Approximate values from a learned model for possibly hypothetical materials

[ML-DFT (r2SCAN)] ZnB4P4 (No. 160): plasma frequency ωp = 1.81 eV
[ML-r²SCAN+rVV10] amorphous La55Ti35Hf10 oxide (remark: a learned potential made the glass): mass density ρm = 5.89 g/cm³
[ML-r²SCAN+rVV10] melt-quenched amorphous Si–Al–O–N (35.3 at.% Si, 1.5 at.% Al, 44.3 at.% O and 19 at.% N) (remark: a learned potential made the glass): Young modulus = 119 GPa
[ML-DFT (r2SCAN)] a-Al2O3–crystalline Ti3AlN4 interface (remark: a learned potential made the glass; this method failed a lab check): effective metal work function = 3.26 eV
[ML-r²SCAN+rVV10] melt-quenched amorphous Hf19.5Ba14.5Ti4.2O61.8 (remark: a learned potential made the glass): E_form = -3.54 eV/atom
[ML-r²SCAN with HSE06 band edges] Ca2Sn (Pnma), Mn on Ca's site, in the growth that favours it most (remark: further charges may be stable): formation energy with the Fermi level at midgap = 0.69 eV
[ML-r²SCAN with HSE06 band edges] Sc5Si3/Si (001) interface, with As segregated at the interface (remark: this method failed a lab check): n-type Schottky barrier = 0.18 eV
[ML-hybrid DFT (HSE06)] CsInSO4Br2 (C2/m): predicted bandgap = 4.64 eV